Note: every value here is a machine-learned estimate of the named method's result; none was calculated or measured. Some random noise has been added.

Within the ML-estimated r2SCAN approximation, the segregation energy (energy change on moving the dopant from inside the semiconductor to its most stable interface site) for Na on Si(110) with the F_i defect at the interface (remark: an idealized interface) takes the value about -3.9 eV.
For the Sc_Si substitutional defect adjacent to the Sc_Ge substitutional defect in SiGe, ordered as zinc blende (the real alloy is random), the binding energy (drop in energy from two distant neutral defects to one neutral pair) at the ML-estimated HSE06 level of theory is 2.3 eV.
The predicted pairwise binding energy for a single Sb atom replacing Ge adjacent to Ba substituting for Ge in SiGe (remark: all defects neutral), using ML-estimated HSE06, is 1.1 eV.
We report the ML-estimated HSE06 neutral binding energy (referenced to the two isolated neutral defects, positive if pairing is favoured) for the first-neighbour pair formed by N substituting for O and Co at an interstitial site in HfO2 (Pca21) as 4.3 eV.
For a system consisting of H at an interstitial site and Co occupying one Ge site side by side in SiGe, ordered as zinc blende (the real alloy is random), the ML-estimated HSE06 pairing energy (isolated neutral defects minus neutral pair, positive if bound) is 2.24 eV.
We consider the B interstitial at the interface between alpha-FeSi2 (tetragonal) and Si(001) (remark: an idealized interface), for which the ML-estimated r2SCAN bulk-to-interface segregation energy is -3.1 eV.
Method: ML-estimated HSE06; property: neutral-pair binding energy (positive when the pair is more stable than its separate neutral parts); structure: a pair of adjacent defects in silicon comprising one Be atom in place of a host Si atom and a single vanadium interstitial; value: about 2.5 eV.
In this work, the stepwise interstitial binding energy for the complex formed when the Ta interstitial joins a monovacancy with four Bi substituted in its first shell in Ge (remark: all defects neutral) at the ML-estimated HSE06 level is about 1.4 eV.
Using ML-estimated r2SCAN, we find that the interface segregation energy (lowest-energy interface site minus semiconductor bulk site) for one C atom in an interstitial position at the interface that Si(001) forms with Ni3Sb (remark: an idealized interface) is -1.81 eV.
For the binding energy for one Sb atom in place of a host O atom and substitutional Zn on the Be site in adjacent positions in the wurtzite BeO lattice (remark: all defects neutral), the ML-estimated HSE06 value is about -0.70 eV.
Note on a complex of P on the Si sublattice and vanadium occupying one Si site at nearest-neighbour separation in SiGe, ordered as zinc blende (the real alloy is random): neutral-state binding energy with ML-estimated HSE06 is about 0.9 eV.
Modelling P at a site normally held by Si at the interface that SiGe(110) forms with Mo3Si (A15) (remark: an idealized interface) with ML-estimated r2SCAN, one finds that the interface segregation energy is -1.0 eV.
Going by ML-estimated r2SCAN, the dopant segregation energy (positive if the dopant prefers the semiconductor interior to every interface site) for an interstitial F atom at the interface that Si(111) forms with PdCu3 (remark: an idealized interface) should be -0.8 eV.
In ML-estimated HSE06, the pair binding energy (energy of the isolated neutral defects minus that of the neutral pair) associated with a single Zn atom replacing Ge and Cl substituting for O in adjacent positions in the GeO2 (P3121) lattice is about 5.9 eV.
Evaluating the segregation energy (negative when the best interface site is more stable than a site inside the semiconductor) for an extra N atom between lattice sites sitting between the Zr5Si3 film and the Ge(110) surface (remark: an idealized interface) with ML-estimated r2SCAN gives -2.55 eV.
In this work, the segregation energy for substitutional B on the Si site in the interfacial region of Nb3Pt/Si(001) (remark: an idealized interface) at the ML-estimated r2SCAN level is -1.0 eV.
ML-estimated HSE06 puts the defect-pair binding energy (all species neutral, positive for attraction) for one Li atom in place of a host Cd atom paired with one Bi atom in place of a host Te atom at nearest-neighbour distance in zinc-blende CdTe at 0.0 eV.
